# Output of a DFT surrogate for known or invented materials (not first-principles results)

crystal & functional & remark & interfacial work of separation [J m-2] \\
\hline
ζ-Fe2N-type W₂C (101)/rhombohedral GeSb₂Te₄ (0001) stack & ML-r2SCAN+rVV10 & this method failed a lab check & 2.2 \\
trigonal MgBr₂ (0001)/orthorhombic perovskite NaMgF₃ (101) stack & ML-r2SCAN+rVV10 & this method failed a lab check & 0.2 \\
tetragonal ZnGa₂Te₄ (100)/cubic Ba₃SnO (110) stack & ML-r2SCAN+rVV10 & this method failed a lab check & 1.1 \\
Pm-3m LaB6(111) on Pm-3m TiIr3(100) & ML-r2SCAN+rVV10 & this method failed a lab check & 4.0 \\
tetragonal KAgO (101)/rhombohedral Ge₄As₂Te₇ (0001) stack & ML-r2SCAN+rVV10 & this method failed a lab check & 0.3 \\
TiSi₂ (010) (Cmcm)/β-Co (100) stack & ML-r2SCAN+rVV10 & this method failed a lab check & 4.3 \\
hexagonal Zn (0001)/NaCl-type LuN (100) stack & ML-r2SCAN+rVV10 & this method failed a lab check & 1.1 \\
cubic YP (100)/tetragonal MgF₂ (100) stack & ML-r2SCAN+rVV10 & this method failed a lab check & 0.6 \\
monoclinic TaAs₂ (101̄)/tetragonal Cu₂ZnGeS₄ (001) stack & ML-r2SCAN+rVV10 & this method failed a lab check & 0.6 \\
cubic NaCl (100)/hexagonal AlN (101̄0) stack & ML-r2SCAN+rVV10 & this method failed a lab check & 0.7 \\
ferroelectric orthorhombic HfO₂ (100)/α-Li₂O (111) stack & ML-r2SCAN+rVV10 & this method failed a lab check & 1.2 \\
face-centered cubic Ag (110)/orthorhombic KO (111) stack & ML-r2SCAN+rVV10 & this method failed a lab check & 0.4 \\